Estimates from a network trained on simulations:

ML-r²SCAN+rVV10 gives Sn(100) on Ni2Si(100) (Co2Si structure) (remark: this method failed a lab check) a work of separation of 2.1 J/m². ML-r²SCAN+rVV10 predicts that a niobium(110) coating on titanium disilicide (001) (C49 structure) (remark: this method failed a lab check) has a work of separation of 4.2 J/m².